Surrogate-model predictions

1. polar orthorhombic HfO2 (space group Pca21), tin on the hafnium site next to a lithium atom at an interstitial site: estimated HSE06 reaction energy gain for Sn_Hf(0) + Li_i(+1) → Sn_Hf–Li_i(+1) 0.22 eV